Rough figures, taken from calculations and perturbed at random

Task: estimate the approximate HSE06 result for the Sn_Hf-Sr_Hf pair in monoclinic HfO2 (P21/c) (remark: some electrons of Sn_Hf–Sr_Hf(-4) may be the host's own).
Answer: binding energy (positive if they attract) (Sn_Hf(-2) + Sr_Hf(-2) → Sn_Hf–Sr_Hf(-4)) -0.83 eV

Task: estimate the approximate HSE06 result for the Zr vacancy beside a F_O substitution in monoclinic ZrO2 (remark: the host may rearrange around F_O–v_Zr(+1); F_O–v_Zr can rearrange into a lower defect; the host may rearrange around v_Zr(0); v_Zr can rearrange into a lower defect).
Answer: binding energy (Fermi level at the host's own trapped hole's level) 0.83 eV

Q: What does approximate HSE06 give for Be on Ga's site next to O on N's site in wurtzite GaN (P63mc)?
A: The binding energy (positive if they attract) (Fermi level at the valence band's top) is 0.35 eV.

Task: estimate the approximate HSE06 result for an oxygen interstitial beside magnesium replacing a silicon atom in 4H-SiC.
Answer: energy lowering upon pairing, Mg_Si(0) + O_i(+1) → Mg_Si–O_i(+1) 1.81 eV

Task: estimate the approximate HSE06 result for the Te_Sb-Zn_Ga pair in cubic GaSb.
Answer: binding energy (Fermi level at the valence band's top) 0.38 eV

Task: estimate the approximate HSE06 result for a vacancy of S next to a vacancy of S in bulk 2H-WS2.
Answer: binding energy of the complex formed via v_S(0) + v_S(0) → v_S–v_S(0) 0.32 eV

Q: What does approximate HSE06 give for the C-on-S substitution next to Se on the S sublattice in bulk 2H-MoS2?
A: The Fermi-level-dependent binding energy at mid-gap is -0.3 eV.

Q: What does approximate HSE06 give for Cu on Zn's site next to S on O's site in wurtzite ZnO (remark: Cu_Zn–S_O(+4) may not be converged; Cu_Zn–S_O can rearrange into a lower defect; the host may rearrange around S_O(+2))?
A: The complex binding energy for total charge +4 is 1.18 eV.

Q: What does approximate HSE06 give for the first-neighbour pair formed by a single Be atom replacing C and one As atom in place of a host C atom in diamond?
A: The binding energy (positive if they attract) (As_C(+1) + Be_C(-2) → As_C–Be_C(-1)) is 2.08 eV.

Task: estimate the approximate HSE06 result for B on Al's site next to S on N's site in wurtzite AlN.
Answer: energy released by the reaction B_Al(0) + S_N(0) + e⁻ → B_Al–S_N(-1) 1.54 eV

Q: What does approximate HSE06 give for a C atom occupying a N site next to the N vacancy in BN (F-43m) (remark: C_N–v_N can rearrange into a lower defect; v_N can rearrange into a lower defect)?
A: The complex binding energy with E_F at the conduction band's bottom is -0.47 eV.

Task: estimate the approximate HSE06 result for the Si_Al-Si_Al pair in cubic AlAs.
Answer: binding energy of the complex formed via Si_Al(+1) + Si_Al(+1) → Si_Al–Si_Al(+2) 0.02 eV

Task: estimate the approximate HSE06 result for one S atom in place of a host O atom immediately neighbouring Fe occupying one Ga site in β-Ga2O3.
Answer: E_B (neutral) -0.06 eV

Task: estimate the approximate HSE06 result for a complex of Ga in place of one Sn atom and Nb substituting for Sn in cassiterite (SnO2).
Answer: binding energy (positive if they attract) (between neutral defects) 2.86 eV

Task: estimate the approximate HSE06 result for Se on P's site next to Se on P's site in zinc-blende InP.
Answer: binding energy, neutral complex from neutral partners -0.01 eV

Task: estimate the approximate HSE06 result for a Si atom occupying an In site next to Si substituting for In in In0.5Ga0.5As, with In and Ga in alternate (001) planes (the real alloy is mostly random).
Answer: binding energy of the neutral pair -0.32 eV

Q: What does approximate HSE06 give for a complex of the H_i defect and Sc at a site normally held by Mg at nearest-neighbour separation in rock-salt MgO?
A: The binding energy (positive if they attract) (Fermi level at the valence band's top) is -0.48 eV.

Q: What does approximate HSE06 give for a H_i interstitial beside a Ga_Cd substitution in zinc-blende CdTe (F-43m)?
A: The pair binding energy at total charge +2 is -0.28 eV.

Q: What does approximate HSE06 give for a H interstitial beside a Bi atom occupying a Ge site in diamond-cubic Ge (Fd-3m)?
A: The binding energy when E_F lies at the conduction band's bottom is 1.16 eV.

Q: What does approximate HSE06 give for a nearest-neighbor pair of a vacant O site and F at an O site in A-La2O3?
A: The fixed-charge binding energy for F_O(-1) + v_O(-2) → F_O–v_O(-3) is 0.21 eV.

Task: estimate the approximate HSE06 result for yttrium in place of one hafnium atom beside silicon on the hafnium site in HfSiO4 (I41/amd).
Answer: reaction energy gain for Si_Hf(-2) + Y_Hf(-1) → Si_Hf–Y_Hf(-3) -0.51 eV

Q: What does approximate HSE06 give for B on Si's site next to interstitial H in β-Si3N4?
A: The binding energy of the complex formed via B_Si(-1) + H_i(-1) → B_Si–H_i(-2) is -0.53 eV.

Q: What does approximate HSE06 give for Ge replacing a Si atom next to an extra, interstitial Na atom in silicon?
A: The fixed-charge binding energy for Ge_Si(0) + Na_i(+1) → Ge_Si–Na_i(+1) is 0.5 eV.

Q: What does approximate HSE06 give for a complex of a single C atom replacing O and C at a site normally held by Si at nearest-neighbour separation in α-quartz SiO2 (P3221)?
A: The binding energy (positive if they attract) (C_O(0) + C_Si(0) → C_O–C_Si(0)) is 2.33 eV.

Q: What does approximate HSE06 give for W replacing a Hf atom beside a Si atom occupying a Hf site in HfZrO4 (Pc) (an ordered alloy)?
A: The binding energy with pair and constituents neutral is 0.41 eV.

Q: What does approximate HSE06 give for substitutional F on the O sublattice beside a F atom occupying an O site in zircon, ZrSiO4 (remark: F_O–F_O(0) has rearranged away from the named sites; the host may rearrange around F_O–F_O(0); the host may rearrange around F_O(-1))?
A: The binding energy (positive if they attract) (F_O(-1) + F_O(+1) → F_O–F_O(0)) is 1.29 eV.

Q: What does approximate HSE06 give for Si on Ga's site next to Si on Ga's site in InGaZnO4 (P2/m) (an ordered alloy)?
A: The binding energy (positive if they attract) (Fermi level at the conduction band's bottom) is 0.08 eV.